Machine-learning estimates for materials that may not exist (not calculations):

We ran ML-DFT-r2SCAN on a (0001)-oriented surface of LaPd2Si3 [P63/mmc] and found that its adsorption energy of Cl by r2SCAN is -2.47 eV.
When a (110)-oriented surface of Ga24ZrSi7C8N24 [Cm] is calculated with ML-RPBE, the adsorption energy of O by RPBE is 0.56 eV.
When a (113)-oriented surface of IrBH [Pmmm] is calculated with an ML model of the study of adsorption in HSE06+D4 (starting from r2SCAN's structures), the adsorption energy of N by HSE06+D4 is -0.23 eV.
We ran ML-RPBE on the (10-14) surface of La2GeTe [R-3m] and found that its adsorption energy of H by RPBE is -0.09 eV.
When a (20-21)-oriented surface of Mg2PtSn [P63/mmc] is calculated with ML-BEEF-vdW, on RPBE's structures, the adsorption energy of O by BEEF-vdW is -0.92 eV.
When a (001)-oriented surface of CeRh3In6 [Pmmn] is calculated with ML-RPBE, the adsorption energy of COOH by RPBE is -0.79 eV.
We ran ML-DFT-r2SCAN on a (100)-oriented surface of NbAs2 [Pnnm] and found that its adsorption energy of H by r2SCAN is -0.15 eV.
We ran ML-DFT-r2SCAN on a (131)-oriented surface of Rb2MgAlGe2 [Pccm] and found that its adsorption energy of OH by r2SCAN is -1.64 eV.